Surrogate-model predictions

| crystal | case | functional | remark | transition level above valence band (+3/+2) [eV] |
|---|---|---|---|---|
| 3C-SiC | Sn on the C sublattice next to Be substituting for Si | ML-estimated HSE06 | shallow levels aren't counted | 0.02 |